According to ML-r2SCAN, Fe and N on each other's sites in FeN (space group F-43m) (charge: 0) has an energy to exchange two nearby atoms of 7.78 eV.
At the ML-r2SCAN+rVV10 level, SrPdSb2 (space group Cmcm) shows a mean linear thermal expansion at 300 K of 14.3 ppm/K.
According to ML-r2SCAN, CsHf₄N₅O (space group R3̄m, No. 166) has a hole mass of 1.08 m_e.
According to ML-HSE06+SOC, the junction between In₀.₀₆₂₅Ga₀.₉₃₇₅As and Ge₀.₉₀₆₂₅Sn₀.₀₉₃₇₅, (110) orientation, at the in-plane lattice constant of Ge (remark: this method failed a lab check) has an electron barrier from the first layer into the second of -0.08 eV.
According to ML-PBE0, Ba₇C₆Ca₂N₂₀O₁₅Si₁₂ (space group P1, No. 1) has a predicted band gap of 5.93 eV.
According to ML-r2SCAN, YHf3N3 (space group P21/m) has a plasma frequency of 3.08 eV.
According to ML-r2SCAN, In3GaP4 (space group P-43m) has a hole mass of 0.49 m_e.
According to ML-r2SCAN, P₂S₆TlY (space group P2₁, No. 4) has a formation energy of -0.92 eV/atom.
At the ML-HSE06 level, Si–Sb–Se–S glass (44 at.% Si, 4 at.% Sb, 38 at.% Se and 14 at.% S) (remark: a learned potential made the glass) shows a predicted gap without tail states of 2.46 eV.
At the ML-r2SCAN level, BiLaHfOx glass (Bi:La:Hf = 40:39:21) (remark: a learned potential made the glass) shows a static dielectric constant of 23.2.
At the ML-r2SCAN level, aluminum boron scandium oxide glass (B/(Al+B+Sc) = 0.42, Sc/(Al+B+Sc) = 0.05) (remark: a learned potential made the glass) shows a static dielectric constant of 6.71.
According to ML-r2SCAN+rVV10, SbPSe4 (space group C2/m) (temperature: 300) has a mean lattice thermal conductivity with one isotope of each element at 300 K by the Boltzmann equation in r2SCAN of 1.98 W/(m K).
According to ML-r2SCAN, the (01-1) surface of SrY2MgO5 (space group P-1) has an ionization potential of 5.16 eV.
At the ML-r2SCAN level, MnS₂W (space group P1̄, No. 2) (temperature: 300) shows a mean lattice thermal conductivity with one isotope of each element at 300 K by the Boltzmann equation in r2SCAN of 5.1 W/(m K).
According to ML-r2SCAN, La3Pt2Ga3 (space group P-62m) has a plasma frequency of 3.68 eV.
At the ML-r2SCAN+rVV10 level, Al-B-O-N glass (cation ratio Al:B = 58:42, N/(N+O) = 0.19) (remark: a learned potential made the glass) shows a density of 2.69 g/cm³.